# Approximate values from a learned model for real and hypothetical materials (not calculations)

[ML-r2SCAN meta-GGA] CsLi₄VFeHO₇ in P1̄: splitting between the lowest and second-lowest conduction bands = 0.07 eV
[ML-r2SCAN meta-GGA] Ba₃Sb₂P₄ in P2₁/c: splitting between the lowest and second-lowest conduction bands = 0.01 eV
[ML-r²SCAN+rVV10] C₅HBrClN₃Te in P2₁/c: splitting between the lowest and second-lowest conduction bands = 0.00 eV
[ML-r2SCAN meta-GGA] RbH₂VO₃Se in Cm: splitting between the lowest and second-lowest conduction bands = 0.11 eV